Estimated by a model fitted to DFT

crystal  functional  remark  interfacial work of separation [J/m^2]
bismuth oxyselenide (101) on NaInS2(10-11)  ML-estimated r²SCAN+rVV10  -  0.6
nickel monosilicide (001) on RbDyO2(10-14)  ML-estimated r²SCAN+rVV10  this method failed a lab check: work of separation  1.4
NbIr(100) on cobalt digermanide (110)  ML-estimated r²SCAN+rVV10  -  4.2
hafnium triselenide (10-1) on thallium indium disulfide (0001)  ML-estimated r²SCAN+rVV10  -  0.3
film of ruthenium aluminide (110) on Ta-terminated tantalum diboride (0001)  ML-estimated r²SCAN+rVV10  this method has passed no lab check, and failed one on pairs that react  5.3
P42/mnm IrO2(110) on P21/c MoO2(010)  ML-estimated r²SCAN+rVV10  -  2.1
HfRu(110) on rhodium(111)  ML-estimated r²SCAN+rVV10  -  5.1
ScPtSb(110) on RuAl2(111)  ML-estimated r²SCAN+rVV10  -  2.1
cesium auride (110) on copper gallium sulfide (110)  ML-estimated r²SCAN+rVV10  -  0.7
film of lithium(110) on rutile-type silica(110)  ML-estimated r²SCAN+rVV10  this method failed a lab check: a work of adhesion's change between two substrates  1.6
tetragonal germanium dioxide (100) on NbBO4(110)  ML-estimated r²SCAN+rVV10  -  1.5
Nb3Pt(111) on titanium ditelluride (0001)  ML-estimated r²SCAN+rVV10  -  2.4
cobalt monosilicide (100) on Ba2PdF6(100)  ML-estimated r²SCAN+rVV10  this method failed a lab check: work of separation  1.1
zinc diselenide (110) on copper(I) chloride (110)  ML-estimated r²SCAN+rVV10  -  0.6
niobium arsenide (101) on CaTi2O4(001)  ML-estimated r²SCAN+rVV10  -  1.9
Cu3VS4(110) on yttrium orthoaluminate (100)  ML-estimated r²SCAN+rVV10  -  1.1
molybdenum diselenide (0001) on tin dioxide (110)  ML-estimated r²SCAN+rVV10  -  0.4
nickel oxide (100) on strontium hafnate (101)  ML-estimated r²SCAN+rVV10  -  2.3
Bi4Se3(0001) on hexagonal cadmium selenide (11-20)  ML-estimated r²SCAN+rVV10  this method failed a lab check: work of separation  0.3
indium(110) on zinc thiogallate (100)  ML-estimated r²SCAN+rVV10  this method failed a lab check: work of separation  0.7
film of cerium(111) on dititanium nitride (101)  ML-estimated r²SCAN+rVV10  this method has passed no lab check, and failed one on pairs that react  2.9
diplatinum silicide (101) on niobium arsenide (001)  ML-estimated r²SCAN+rVV10  -  4
I41md TaP(103) on R-3m PdCoO2(01-12)  ML-estimated r²SCAN+rVV10  -  1.7
strontium germanate (11-1) on praseodymium nitride (100)  ML-estimated r²SCAN+rVV10  -  0.7